Neural-network predictions (not first-principles results)

Pnma GeSe(100) on Pnnm RuSb2(010) was studied in ML-r2SCAN+rVV10 with HSE06 band edges, where its Ec(GeSe) - Ec(RuSb2) equals 0.97 eV.
Al4SnTe7 in P-3 was studied in ML-r2SCAN with spin–orbit coupling, where its valence-band spin-splitting energy equals 0.01 meV.